Rough figures, taken from calculations and perturbed at random.

The predicted migration barrier along [1 0 0] for interstitial F diffusion in polar orthorhombic hafnium(IV) oxide (1- charge state), using approximate r2SCAN, is about 0.7 eV.
Property: three-dimensional migration energy; system: Ge migration by the vacancy mechanism in GaP (F-43m, zinc-blende, on Ga's site, paired with a vacancy of Ga, charge -2); approximate r2SCAN value: 1.88 eV.
The table lists the approximate HSE06 three-dimensional migration energy for La migration by the vacancy mechanism in Sc2O3 (Ia-3, bixbyite, on Sc's site, paired with a vacancy of Sc, charge -3) as about 3.02 eV.
For the three-dimensional migration energy for diffusion of the $\mathrm{Mg_{Ti}}$-$\mathrm{Vac_{Ti}}$ complex in C54 titanium disilicide (remark: 2 of the search's elastic bands or relaxations gave no result, which could hide a lower path), the approximate r2SCAN value is about 4.17 eV.
Within approximate r2SCAN, the three-dimensional migration energy for diffusion of the $\mathrm{Au_{Ir}}$-$\mathrm{Vac_{Ir}}$ complex in fcc iridium comes to 2.7 eV.
[approximate r2SCAN] The three-dimensional migration energy for interstitial O diffusion in zinc blende gallium(III) antimonide (neutral charge state) is 1.66 eV.
When Ru migration by the vacancy mechanism in TiC (Fm-3m, rock-salt, on Ti's site, paired with a vacancy of Ti) (remark: The search reached its limit of time before it had tried every likely hop, so a lower path is likelier than usual; The C atoms round a vacancy of Ti can bond to each other in many ways, of which a search meets only some) is treated with approximate r2SCAN, the three-dimensional migration energy is 5.77 eV.
Note that the approximate r2SCAN migration energy in the (0 0 1) plane for diffusion of the $\mathrm{Na_{Be}}$-$\mathrm{Vac_{Be}}$ complex in wurtzite beryllium monoxide (3- charge state) (remark: The guest and the vacancy have formal charges of one sign, so they may repel, and be kept together only by the definition) is 1.5 eV.
Note that the approximate HSE06 three-dimensional migration energy for diffusion of the $\mathrm{Sn_{Si}}$-$\mathrm{Vac_{Si}}$ complex in diamond-cubic elemental silicon (neutral charge state) (remark: In r2SCAN, at the lowest form, the triplet lies only +0.04 eV from the closed shell before it relaxes, and it has a path only in the smaller cell) is 2.28 eV.
According to approximate r2SCAN, the three-dimensional migration energy for interstitial Mo diffusion in zinc blende boron monoarsenide (neutral charge state) (remark: In r2SCAN the search met a form with two or more host atoms on other elements' sites, 2.7 eV under the path's top) equals about 2.99 eV.
